## beryllium phosphide (BeP₂) (space group P4₁2₁2, tetragonal), (101) surface, from the bulk band edges
ML-r2SCAN results
ionization potential: 5.8 eV

## amorphous YSiOx (Y:Si = 56:44)
ML-r2SCAN results
remark: a learned potential made the glass
formation energy: -3.4 eV/atom

## AgSi on top of HfSiO₄
ML-r2SCAN results
remark: a learned potential made the glass
unrelaxed work of separation: 0.6 J/m²

## rubidium lanthanum tungsten oxide (RbLaW₂O₈) (space group I4̄, tetragonal)
ML-r2SCAN results
remark: without LO-TO splitting
top optical phonon: 931 cm⁻¹

## (Sr,W)O_x-inserted amorphous SiO₂/HfO₂ (inserted cations: 75% Sr, 25% W)
ML-r2SCAN results
remark: a learned potential made the glass; this method failed a lab check; the HfO2 is largely crystalline
threshold shift: -0.91 V

## Y₂Be₂FeSi₂S₁₀ (space group C2/m, monoclinic)
ML-r2SCAN+U results
mean electron mass: 8 electron masses

## tantalum iridium indium antimonide (Ta₂Ir₂InSb) (space group Amm2, orthorhombic), native Ir interstitial (Irᵢ)
ML-HSE06 results
remark: further charges may be stable
transition level above valence band (0/-1): 0.9 eV

## thallium barium chloride (TlBaCl₃) (space group Pm3̄m, cubic)
ML-r2SCAN+rVV10 results
hole mass: 1.0 m_e

## TaSb₂PPd₁₀Rh (space group P4/mmm, tetragonal)
ML-r2SCAN results
plasma frequency: 3.3 eV

## PdAs₂/Si(111) contact
ML-r2SCAN with HSE06 band edges results
remark: this method failed a lab check
electron barrier: 0.6 eV

## Ag₂IF·At₂O (space group P2₁, monoclinic)
ML-r2SCAN+D4 results
shear modulus: 7 GPa

## Ag3CoF6 (space group P21/c)
ML-HSE06 results
electronic permittivity: 3.2